Compound	Symmetry	Case	Method	Remark	Result
K3Sb2(NbO3)2F7	C2/m	-	ML-r²SCAN shifted to the HSE06 gap	-	estimated offset of the absorption onset above the band gap 0.29 eV
MgSb2O4	C2/m	-	ML-HSE06	-	optical birefringence 0.23
Y5Ta5Pt2S12O8	Cm	-	ML-r2SCAN	-	Debye-averaged speed of sound 2.5 km/s
Cu2ZnGeTe3Se	Cm	missing Cu atom	ML-r²SCAN+rVV10 with HSE06 band edges	further charges may be stable	(-/0) level's depth below the conduction band minimum 0.4 eV